compound & method & remark & result \\
\hline
crystalline Ta3AlC4 in contact with a-Al2O3 & ML-DFT (r2SCAN) & a learned potential made the glass & unrelaxed work of adhesion 1.42 J/m2 \\
Ba0.5Ca0.5Zr0.75Sn0.25O3/Sr0.5Pb0.5ZrO3 on PrScO3(001) & an ML model of a dielectric-dependent hybrid + SOC & this method failed a lab check & conduction-band edge of Sr0.5Pb0.5ZrO3 above that of Ba0.5Ca0.5Zr0.75Sn0.25O3 -0.41 eV \\